Machine-learning estimates

When amorphous Si56Mg32Ta12 oxide is calculated with ML-HSE06 hybrid DFT (remark: a learned potential made the glass), the predicted bandgap energy with band tails included is 5.27 eV.
When SiAsTeS glass (atomic ratio Si:As:Te:S = 23:7:19:51) is calculated with ML-r²SCAN+D3 (remark: a learned potential made the glass), the predicted band gap excluding tail states is 1.94 eV.
When Si–Sc–Mg–O glass (19.8 at.% Si, 10.8 at.% Sc, 6.7 at.% Mg and 62.6 at.% O) is calculated with ML-r2SCAN meta-GGA (remark: a learned potential made the glass), the predicted bandgap energy with band tails included is 4.31 eV.
When amorphous Si75Al25 oxynitride with 19% N is calculated with ML-HSE06 hybrid DFT (remark: a learned potential made the glass), the predicted bandgap energy with band tails included is 4.99 eV.
When amorphous Y53Si47 oxide is calculated with ML-r2SCAN meta-GGA (remark: a learned potential made the glass), the predicted bandgap energy with band tails included is 4.60 eV.
We ran ML-HSE06 hybrid DFT on Si–La–O glass (22.4 at.% Si, 13.1 at.% La and 64.5 at.% O) (remark: a learned potential made the glass) and found that its predicted bandgap energy with band tails included is 5.80 eV.
We ran ML-r2SCAN meta-GGA on amorphous Mg47Si42Ta11 oxide (remark: a learned potential made the glass) and found that its predicted bandgap energy with band tails included is 4.19 eV.
When amorphous Se38Y36Mg26 oxide is calculated with ML-r2SCAN meta-GGA (remark: a learned potential made the glass), the predicted bandgap energy with band tails included is 3.48 eV.
We ran ML-r2SCAN meta-GGA on amorphous Al47Ta34S19 oxide (remark: a learned potential made the glass) and found that its predicted bandgap energy with band tails included is 3.68 eV.
We ran ML-r2SCAN meta-GGA on amorphous Sb66Ta34 oxide (remark: a learned potential made the glass) and found that its predicted bandgap energy with band tails included is 2.86 eV.
We ran ML-r2SCAN meta-GGA on Mg–Sc–Si–O glass (23.5 at.% Mg, 13.9 at.% Sc, 6.1 at.% Si and 56.5 at.% O) (remark: a learned potential made the glass) and found that its predicted bandgap energy with band tails included is 3.98 eV.
When Si–Al–Sr–O–N glass (26.9 at.% Si, 9.6 at.% Al, 3.6 at.% Sr, 35.9 at.% O and 23.9 at.% N) is calculated with ML-r2SCAN meta-GGA (remark: a learned potential made the glass), the predicted bandgap energy with band tails included is 3.50 eV.
We ran ML-r²SCAN+D3 on AsSbSeS glass (atomic ratio As:Sb:Se:S = 23:3:52:22) (remark: a learned potential made the glass) and found that its predicted band gap excluding tail states is 1.66 eV.
We ran ML-HSE06 hybrid DFT on glassy GaGe (atomic ratio Ga:Ge = 76:24) (remark: a learned potential made the glass) and found that its predicted band gap excluding tail states is 1.84 eV.
We ran ML-HSE06 hybrid DFT on GeSiAsSe glass (atomic ratio Ge:Si:As:Se = 35:11:15:39) (remark: a learned potential made the glass) and found that its predicted band gap excluding tail states is 1.79 eV.
We ran ML-HSE06 hybrid DFT on Mg–Y–O–N glass (48.2 at.% Mg, 4.8 at.% Y, 30.6 at.% O and 16.5 at.% N) (remark: a learned potential made the glass) and found that its predicted bandgap energy with band tails included is 2.81 eV.